(10-14) CoWP2 surface (P6_3/mmc, #194); an ML model of the study of adsorption in HSE06 (starting from r2SCAN's structures); H adsorption energy (HSE06) -0.87 eV
(10-11) Ga3Cu4Pd surface (R3, #146); ML-RPBE; E_ads of OH (RPBE) 0.04 eV
(001) CaP4 surface (Pnma, #62); an ML model of the study of adsorption in HSE06 (starting from r2SCAN+rVV10's structures); S adsorption energy (HSE06) -0.82 eV
Cs2S2O7 (C2/c), (11-1) surface; an ML model of the study of adsorption in HSE06+D4 (starting from r2SCAN's structures); OH adsorption energy (HSE06+D4) 2.23 eV
MnFe4SiB2 (I4/mcm), (211) surface; ML-r2SCAN meta-GGA; ΔE_NH3* (r2SCAN) -1.12 eV
(001) Al3Nb surface (Pmmn, #59); ML-RPBE; DFT-RPBE adsorption energy E_ads of O -1.32 eV
(10-10) AlMo2C surface (P6_3/mmc, #194); ML-r2SCAN meta-GGA; ΔE_OH* (r2SCAN) -1.26 eV
(11-1) Th3FeInN5 surface (C2/m, #12); ML-RPBE; DFT-RPBE adsorption energy E_ads of H -0.45 eV
(11-23) BeMg4B7 surface (P-6m2, #187); ML-RPBE; E_ads of OH (RPBE) -1.82 eV
Y2Pt7Ga12 (P-6), (0001) surface; ML-BEEF-vdW, on RPBE's structures; adsorption energy ΔE_O calculated with the BEEF-vdW functional -0.75 eV
(103) V3GdGe4B8C surface (I-4m2, #119); ML-BEEF-vdW, on RPBE's structures; adsorption energy ΔE_S calculated with the BEEF-vdW functional -2.01 eV
SmPd2As2 (P2/m), (101) surface; ML-RPBE; DFT-RPBE adsorption energy E_ads of O -0.09 eV